Predictions of a model fitted to DFT for materials that may not exist (not calculations):

intermetallic Ti₃Ir₄ (I4/mmm, no. 139) / ML-DFT (r2SCAN) / reflectance (650 nm): 54.4 %
Mg4Zn9Bi9Rh3Au6 (R3m) / ML-DFT (r2SCAN) / reflectance (650 nm): 53.1 %
BaSrSbGe (Pmna) / ML-DFT (r2SCAN) / reflectance (650 nm): 34.1 %
intermetallic Ta₃Nb₃W₂ (Pmmm, no. 47) / ML-DFT (r2SCAN) / reflectance (650 nm): 53.6 %